Surrogate-model predictions

We ran estimated r2SCAN+rVV10 on Mo₃Te₄(10-11) on top of HoHg(110) and found that its ideal work of separation is 1.7 J m⁻².

When SrHg(111) on top of TiSe(10-10) is calculated with estimated r2SCAN+rVV10, the ideal work of separation is 1.1 J m⁻².

When BaMoO₃(111) on top of TiRu(111) is calculated with estimated r2SCAN+rVV10, the ideal work of separation is 3.3 J m⁻².

When the La(111)–Sr-terminated SrHfO₃(010) (orthorhombic perovskite structure) interface is calculated with estimated r2SCAN+rVV10 (remark: this method failed a lab check: a work of adhesion's change between two substrates), the ideal work of separation is 1.3 J m⁻².

When Mo₂C(101) on top of CoAl(110) is calculated with estimated r2SCAN+rVV10, the ideal work of separation is 3.8 J m⁻².

When Ccce AuSn4(010) on P6422 TaSi2(10-10) is calculated with estimated r2SCAN+rVV10, the ideal work of separation is 2.1 J m⁻².

When Ru(10-10) on top of IrO₂(110) is calculated with estimated r2SCAN+rVV10, the ideal work of separation is 3.2 J m⁻².

We ran estimated r2SCAN+rVV10 on cubic ZrO₂(110) on top of OsP₂(001) and found that its ideal work of separation is 1.5 J m⁻².

When NiAs(10-10) on top of Mn₂Au(001) is calculated with estimated r2SCAN+rVV10, the ideal work of separation is 2.7 J m⁻².

When P4/mmm FePd(101) on I4/mmm Ba2ZnN2(110) is calculated with estimated r2SCAN+rVV10 (remark: this method failed a lab check: work of separation), the ideal work of separation is 1.6 J m⁻².

When Nb₃Au(110) on top of Au₂O₃(010) is calculated with estimated r2SCAN+rVV10 (remark: this method failed a lab check: work of separation), the ideal work of separation is 6.3 J m⁻².

When Al(110) on top of ZrSi₂(010) is calculated with estimated r2SCAN+rVV10, the ideal work of separation is 2.3 J m⁻².

We ran estimated r2SCAN+rVV10 on the Rh(111)–VSi-terminated V₃Si(001) (A15 structure) interface (remark: this method has passed no lab check, and failed one on pairs that react) and found that its ideal work of separation is 5.8 J m⁻².

We ran estimated r2SCAN+rVV10 on CuInTe₂(001) on top of YNiSb(110) and found that its ideal work of separation is 1.6 J m⁻².

We ran estimated r2SCAN+rVV10 on MgAl₂O₄(100) on top of CaF₂(110) and found that its ideal work of separation is 1.5 J m⁻².

When fcc Co(111) on top of Pd₃Sn(100) is calculated with estimated r2SCAN+rVV10, the ideal work of separation is 3.4 J m⁻².

When NiSi(011) on top of GaTe(20-1) is calculated with estimated r2SCAN+rVV10 (remark: this method failed a lab check: work of separation), the ideal work of separation is 0.4 J m⁻².

When P63/mmc Tm(0001) on Im-3m Mo(100) is calculated with estimated r2SCAN+rVV10, the ideal work of separation is 3.7 J m⁻².

When HfW₂(111) on top of NaLuS₂(10-14) is calculated with estimated r2SCAN+rVV10 (remark: this method failed a lab check: work of separation), the ideal work of separation is 1.5 J m⁻².

We ran estimated r2SCAN+rVV10 on P21/m Ir4Si5(001) on Imma Zn2SnO4(101) [spinel (111)] (remark: this method failed a lab check: work of separation) and found that its ideal work of separation is 2.3 J m⁻².

We ran estimated r2SCAN+rVV10 on LaCu₂(0001) on top of Li₃As(0001) (remark: this method failed a lab check: work of separation) and found that its ideal work of separation is 1.5 J m⁻².

We ran estimated r2SCAN+rVV10 on ZrSi₂(021) on top of NbAu₂(11-20) and found that its ideal work of separation is 3.2 J m⁻².

We ran estimated r2SCAN+rVV10 on Cmce CoGe2(201) on P-6m2 NbN(10-11) and found that its ideal work of separation is 3.3 J m⁻².

We ran estimated r2SCAN+rVV10 on NbC(100) on top of Ti₂AlN(10-10) and found that its ideal work of separation is 1.7 J m⁻².

We ran estimated r2SCAN+rVV10 on Pm-3m HfIr3(111) on I-42m Cu2HgGeS4(103) (remark: this method failed a lab check: work of separation) and found that its ideal work of separation is 2.4 J m⁻².

When cubic TaN(100) on top of KBrO₃(11-20) is calculated with estimated r2SCAN+rVV10 (remark: this method failed a lab check: work of separation), the ideal work of separation is 3.9 J m⁻².

We ran estimated r2SCAN+rVV10 on MoB(001) on top of Tl(0001) and found that its ideal work of separation is 1.7 J m⁻².

We ran estimated r2SCAN+rVV10 on V₃B₂(201) on top of AlGaAs₂(001) [zincblende (100)] (remark: this method failed a lab check: work of separation) and found that its ideal work of separation is 2.2 J m⁻².

When Cmcm ZrGe2(010) on Cmc21 SrBi2Ta2O9(100) is calculated with estimated r2SCAN+rVV10 (remark: this method failed a lab check: work of separation), the ideal work of separation is 2.5 J m⁻².

We ran estimated r2SCAN+rVV10 on RbTbSe₂(11-20) on top of BaHfN₂(001) and found that its ideal work of separation is 0.7 J m⁻².

We ran estimated r2SCAN+rVV10 on KF(100) on top of ScPtSb(110) and found that its ideal work of separation is 0.6 J m⁻².

We ran estimated r2SCAN+rVV10 on P63/mmc WS2(0001) on Fm-3m AgBr(100) and found that its ideal work of separation is 0.4 J m⁻².